ML-r2SCAN meta-GGA gives NaTbP2S6 in P-1 (temperature: 300) a mean lattice thermal conductivity with one isotope of each element at 300 K by the Boltzmann equation in r2SCAN of 0.79 W/(m K).
ML-r2SCAN+rVV10 predicts that Bi3ScS6 in P21/m has a mean lattice thermal conductivity with one isotope of each element at 300 K by the Boltzmann equation in r2SCAN of 1.02 W/(m K).
ML-r2SCAN meta-GGA gives YBO2Se in Cmc21 (300 K) an isotopically pure lattice thermal conductivity of 3.8 W/(m K).
ML-r2SCAN meta-GGA predicts that C2H2AgN7O4 in P212121 (temperature: 300) has a mean lattice thermal conductivity with one isotope of each element at 300 K by the Boltzmann equation in r2SCAN of 0.92 W/(m K).
ML-r2SCAN+rVV10 gives CsKCdSiSe4 in P1 a mean lattice thermal conductivity with one isotope of each element at 300 K by the Boltzmann equation in r2SCAN of 0.42 W/(m K).
ML-r2SCAN+rVV10 gives Cs5K5Mg10P6N4 in Cm (temperature: 300) a mean lattice thermal conductivity with one isotope of each element at 300 K by the Boltzmann equation in r2SCAN of 1.69 W/(m K).
ML-r2SCAN+rVV10 gives LaSeBr in P-3m1 a mean lattice thermal conductivity with one isotope of each element at 300 K by the Boltzmann equation in r2SCAN of 2.40 W/(m K).
ML-r2SCAN+U predicts that Y2CrSbO7 in Imma (300 K) has an isotopically pure lattice thermal conductivity of 3.8 W/(m K).
ML-r2SCAN meta-GGA gives Mg3ScAlO6 in R3m (300 K) an isotopically pure lattice thermal conductivity of 26.9 W/(m K).
ML-r2SCAN meta-GGA predicts that MgZnSb2 in P212121 (temperature: 300) has a mean lattice thermal conductivity with one isotope of each element at 300 K by the Boltzmann equation in r2SCAN of 2.33 W/(m K).
ML-r2SCAN meta-GGA gives CuSc7O12 in R-3 (temperature: 300) a mean lattice thermal conductivity with one isotope of each element at 300 K by the Boltzmann equation in r2SCAN of 10.2 W/(m K).
ML-r2SCAN+rVV10 gives P2Te3 in P21/c a mean lattice thermal conductivity with one isotope of each element at 300 K by the Boltzmann equation in r2SCAN of 1.55 W/(m K).
ML-r2SCAN+rVV10 gives Al3Zn3Te10Pb2Au6 in P-1 (temperature: 300) a mean lattice thermal conductivity with one isotope of each element at 300 K by the Boltzmann equation in r2SCAN of 0.37 W/(m K).
ML-r2SCAN+rVV10 predicts that LiCrHfSe4 in P2/m has a mean lattice thermal conductivity with one isotope of each element at 300 K by the Boltzmann equation in r2SCAN of 3.7 W/(m K).
ML-r2SCAN meta-GGA predicts that La2ZnTi2O8 in P-4m2 has a mean lattice thermal conductivity with one isotope of each element at 300 K by the Boltzmann equation in r2SCAN of 4.4 W/(m K).
ML-r2SCAN meta-GGA predicts that Gd2Y4CrO12 in C2221 (300 K) has an isotopically pure lattice thermal conductivity of 2.73 W/(m K).
ML-r2SCAN meta-GGA predicts that Ca5Ti2N6 in P2/m (300 K) has an isotopically pure lattice thermal conductivity of 3.09 W/(m K).
ML-r2SCAN+rVV10 predicts that Zn2TeS in P3m1 has a mean lattice thermal conductivity with one isotope of each element at 300 K by the Boltzmann equation in r2SCAN of 10.6 W/(m K).
ML-r2SCAN+rVV10 gives LiAlSb4 in F222 (temperature: 300) a mean lattice thermal conductivity with one isotope of each element at 300 K by the Boltzmann equation in r2SCAN of 2.94 W/(m K).
ML-r2SCAN+rVV10 gives Bi2Te2S in R-3m a mean lattice thermal conductivity with one isotope of each element at 300 K by the Boltzmann equation in r2SCAN of 2.03 W/(m K).
ML-r2SCAN+U gives Ni3Cr(PO4)4 in I4mm (300 K) an isotopically pure lattice thermal conductivity of 4.7 W/(m K).
ML-r2SCAN+rVV10 predicts that silicon arsenide in C2/m (300 K) has an isotopically pure lattice thermal conductivity of 26.5 W/(m K).
ML-r2SCAN+U gives ScMn2GaO5 in P63/mmc (300 K) an isotopically pure lattice thermal conductivity of 12.9 W/(m K).
ML-r2SCAN meta-GGA predicts that calcium pyroarsenate in P-1 (300 K) has an isotopically pure lattice thermal conductivity of 1.72 W/(m K).
ML-r2SCAN meta-GGA predicts that Ag3Mg2TaO6 in C2/m (at 300 K) has an isotopically pure lattice thermal conductivity of 11.4 W/(m K).
ML-r2SCAN meta-GGA gives Ba2CeSi7N12 in Pc (at 300 K) an isotopically pure lattice thermal conductivity of 6.5 W/(m K).
ML-r2SCAN+rVV10 predicts that ZnGa2SiAs4 in I-4 (temperature: 300) has a mean lattice thermal conductivity with one isotope of each element at 300 K by the Boltzmann equation in r2SCAN of 26.5 W/(m K).
ML-r2SCAN+U gives Rb2CoF6 in Fm-3m (300 K) an isotopically pure lattice thermal conductivity of 1.21 W/(m K).
ML-r2SCAN meta-GGA predicts that SrZrSi2O7 in P21/c (300 K) has an isotopically pure lattice thermal conductivity of 3.4 W/(m K).
ML-r2SCAN+rVV10 gives CuZn2AlSe4 in P4mm (temperature: 300) a mean lattice thermal conductivity with one isotope of each element at 300 K by the Boltzmann equation in r2SCAN of 6.5 W/(m K).
ML-r2SCAN+rVV10 gives NaBeAs in P63/mmc (300 K) an isotopically pure lattice thermal conductivity of 12.1 W/(m K).
ML-r2SCAN+rVV10 predicts that KNaTe in Pnma (300 K) has an isotopically pure lattice thermal conductivity of 1.59 W/(m K).